ML-r2SCAN+rVV10 predicts that amorphous Si0.41Al0.32Zr0.14Y0.13O1.08N0.463 (remark: a learned potential made the glass) has an energy of formation from the elements of -2.6 eV/atom.

ML-r2SCAN+rVV10 predicts that YGeInSe3 (space group Cmcm) has a shear modulus μ of 18 GPa.

ML-r2SCAN+rVV10 with HSE06 band edges predicts that P63/mmc SrCuAs(10-12) on P42/ncm AuBr(001) has a hole barrier from SrCuAs into AuBr of 1.7 eV.

ML-r2SCAN+rVV10 predicts that CuGeHN4·H2O (space group #51) (remark: without LO-TO splitting) has a top zone-centre optical mode of 3661 cm^-1.